ML-PBEsol predicts that the (0001) face of BaNi2Ga [P63/mmc] has a surface formation energy of 0.77 J/m^2.
ML-r2SCAN predicts that a dilute Co solute in Zr [P63/mmc] has a dissolution energy from the elemental solute of 1.00 eV.
ML-r2SCAN+rVV10 with HSE06 band edges gives R-3m RbTmS2 (0001) contacted by P63/mmc AuSn (0001) (remark: this method failed a lab check; 4f levels left out) a Schottky barrier Φn of 2.94 eV.
ML-r2SCAN gives Zr3Ir3SiB2 [I41/a] a predicted bandgap energy of 0.00 eV.